Predictions of a model fitted to DFT for known or invented materials (not first-principles results).

When a-Na$_{0.69}$Ta$_{0.31}$O$_{1.12}$ is calculated with ML-r2SCAN+rVV10 (remark: a learned potential made the glass), the modulus of elasticity is 50.4 GPa.
When Fe$_{0.83}$Ta$_{0.1}$W$_{0.07}$ metallic glass is calculated with ML-DFT-r2SCAN (remark: a learned potential made the glass; the modulus is about 15% above a fully relaxed glass's), the modulus of elasticity is 154 GPa.
When amorphous Ta65Sb17Mg11Te7 oxide is calculated with ML-r2SCAN+rVV10 (remark: a learned potential made the glass), the modulus of elasticity is 92 GPa.
We ran ML-r2SCAN+rVV10 on a-Sb$_{0.15}$Te$_{0.53}$Se$_{0.32}$ (remark: a learned potential made the glass) and found that its modulus of elasticity is 18.9 GPa.
We ran ML-r2SCAN+rVV10 on amorphous Ta65Hf35 oxide (remark: a learned potential made the glass) and found that its modulus of elasticity is 107 GPa.
We ran ML-r2SCAN+rVV10 on amorphous Zn76S24 oxide (remark: a learned potential made the glass) and found that its modulus of elasticity is 72 GPa.
We ran ML-r2SCAN+rVV10 on a-La$_{0.34}$Hf$_{0.23}$Te$_{0.43}$ (remark: a learned potential made the glass) and found that its modulus of elasticity is 49.1 GPa.
When a-Ga$_{0.64}$In$_{0.26}$Ta$_{0.1}$O$_{1.6}$ is calculated with ML-r2SCAN+rVV10 (remark: a learned potential made the glass), the modulus of elasticity is 112 GPa.
When a-Ge$_{0.1}$Si$_{0.23}$Te$_{0.13}$S$_{0.54}$ is calculated with ML-r2SCAN+rVV10 (remark: a learned potential made the glass), the modulus of elasticity is 13.8 GPa.
We ran ML-r2SCAN+rVV10 on amorphous Sb58W27Al15 oxide (remark: a learned potential made the glass) and found that its modulus of elasticity is 63 GPa.
When amorphous Fe72B20Nb8 is calculated with ML-DFT-r2SCAN (remark: a learned potential made the glass; the modulus is about 15% above a fully relaxed glass's), the modulus of elasticity is 171 GPa.
We ran ML-r2SCAN+rVV10 on a-Lu$_{0.67}$La$_{0.2}$Ti$_{0.13}$O$_{1.565}$ (remark: a learned potential made the glass) and found that its modulus of elasticity is 109 GPa.